These calculated values have been blurred a little, so none is exact

We ran approximate HSE06 on an O vacancy beside Al in place of one Si atom in alpha-quartz SiO2 in P3221 and found that its binding energy of the complex formed via Al_Si(-1) + v_O(0) → Al_Si–v_O(-1) is 0.2 eV.

We ran approximate HSE06 on B on the Si sublattice and Ga at a site normally held by Si on neighbouring sites in 4H-SiC and found that its reaction energy gain for B_Si(0) + Ga_Si(-1) → B_Si–Ga_Si(-1) is 0.05 eV.

When the Zn_Al substitutional defect next to Be at a site normally held by Al in wurtzite AlN is calculated with approximate HSE06, the binding energy (positive if they attract) (Be_Al(0) + Zn_Al(+1) → Be_Al–Zn_Al(+1)) is 0.34 eV.

When Ca on Hf's site next to interstitial Li in monoclinic HfO2 in P21/c is calculated with approximate HSE06, the binding energy evaluated at mid-gap is 0.52 eV.